Rough figures, taken from calculations and perturbed at random

| compound | system | theory | ε(-1/-3) − E_V [eV] |
|---|---|---|---|
| monoclinic HfO2 | one Sc atom in place of a host Hf atom adjacent to a single Mg atom replacing Hf | approximate HSE06 | 1.53 |